Compound, Method, Remark, Effective work function (EWF) [eV]
crystalline Ta3HfC4 on amorphous ZrO2, ML-r2SCAN, a learned potential made the glass; this method failed a lab check, 3.85